These calculated values have been blurred a little, so none is exact

approximate HSE gives the S_O–Sn_Hf center in monoclinic HfO2 in P21/c, No. 14 (remark: a level of S_O–Sn_Hf may be missing) an E_bind (energy released on pairing) for (S_O–Sn_Hf)^•••• from S_O^•••• + Sn_Hf^× of 0.32 eV.

approximate HSE gives the Ca_Al–Zr_Al center in corundum (Al2O3) an E_bind (energy released on pairing) for neutral pair from neutral constituents of 6.1 eV.

approximate HSE predicts that the Ga_Zr–Ge_Zr center in monoclinic ZrO2 in P21/c, No. 14 (remark: the host may rearrange around Ga_Zr–Ge_Zr(+2); the host may rearrange around Ga_Zr(+1)) has an E_bind (energy released on pairing) for (Ga_Zr–Ge_Zr)^•• from Ga_Zr^• + Ge_Zr^• of 0.12 eV.

approximate HSE gives the Ga_Hf–Va_O center in monoclinic HfZrO4 in Pc, No. 7 (ordered mixed crystal) an E_bind (energy released on pairing) for (Ga_Hf–Va_O)′′ from Ga_Hf′ + Va_O′ of 1.73 eV.

approximate HSE gives the Mg_Si–O_N center in beta-Si3N4 in P63/m, No. 176 an E_bind (energy released on pairing) for (Mg_Si–O_N)^× from Mg_Si′ + O_N^• of 2.29 eV.